Estimates, from a fitted model

For each compound: ML-estimated band-gap energy [electron-volts]; ML-estimated point of fusion [kelvin]
P-1 BaBiS(AsS4) = 1.90 1000
P63/m La3TeO6Cl3 = 4.10 1600
LuTl3AgAsS5 = 1.69 930
Dy0.5Er0.5AgSe2 = 1.67 1400
AgBi5S8 = 0.81 1000
Ga1.9Cu0.08S2.92 = 2.65 1400
GdHo0.2Li0.8ZnAs2 = 0.73 1600
C2/m Mn4.94Zn0.06O8 = 1.59 1700